Rough figures, taken from calculations and perturbed at random

approximate HSE06 run on 2H-AlN, germanium substituting for aluminum paired with sulfur on the nitrogen site finished: transition level above valence band (-1/-2) = 5.75 eV
approximate HSE06 run on wurtzite ZnO, Ag_Zn-Mg_Zn pair finished: transition level above valence band (+1/0) = -0.1 eV
approximate HSE06 run on 3C-SiC, complex of a vacant silicon site and interstitial hydrogen (remark: v_Si–H_i can rearrange into a lower defect) finished: 0/-1 charge-state transition energy above the VBM = 1.68 eV
approximate HSE06 run on beta-Si3N4 [P63/m], one O atom in place of a host N atom immediately neighbouring O at an interstitial site finished: E(0/-1) − E_VBM = 1.06 eV
approximate HSE06 run on α-quartz SiO2, phosphorus at a silicon site paired with tin at a silicon site finished: transition level above valence band (+1/0) = 4.46 eV
approximate HSE06 run on Cu2O [Pn-3m], N substituting for O next to N in place of one O atom finished: transition level above valence band (-1/-2) = 1.52 eV
approximate HSE06 run on corundum (Al2O3), substitutional Ga on the Al sublattice finished: transition level above valence band (+1/0) = 1.14 eV
approximate HSE06 run on diamond, Al in place of one C atom paired with Al at a C site finished: ε(+1/0) − E_V = 0.29 eV
approximate HSE06 run on germanium, N replacing a Ge atom paired with Sn in place of one Ge atom finished: 0/-1 thermodynamic level (from VBM) = 0.92 eV
approximate HSE06 run on sinoite (Si2N2O), O replacing a N atom paired with the N vacancy (remark: O_N–v_N(+4) can rearrange into a lower defect; O_N–v_N(+4) may not be converged; at or just beyond a band edge in HSE06) finished: ε(+4/+2) − E_V = -0.34 eV
approximate HSE06 run on 2H-WSe2, P on the Se site beside Nb on the W site finished: ε(-1/-2) referenced to the valence band edge = 0.5 eV
approximate HSE06 run on hexagonal La2O3, Y on La's site next to a vacancy of O finished: energy of the 0/-2 transition above the valence band top = 4.91 eV